Estimated by a model fitted to DFT

surrogate r2SCAN+rVV10 predicts that a La(111)/YVO4(110) (zircon structure) stack (remark: this method failed a lab check: a work of adhesion's change between two substrates) has a reversible work per unit area to separate the interface into two free surfaces of 1.5 J m-2.
surrogate r2SCAN+rVV10 predicts that P6/mmm ZrB2(10-11)/Fm-3m TaN(100) has a work per unit area to separate the interface into two free surfaces of 3.1 J m-2.
surrogate r2SCAN+rVV10 predicts that Fm-3m PbF2(111) on P-3m1 Ac2O3(0001) has a work per unit area to separate the interface into two free surfaces of 1.3 J m-2.
surrogate r2SCAN+rVV10 predicts that Pm-3m ErMg(111)/I4/mmm Ca4As2O(001) (remark: this method failed a lab check: work of separation) has a work per unit area to separate the interface into two free surfaces of 1.2 J m-2.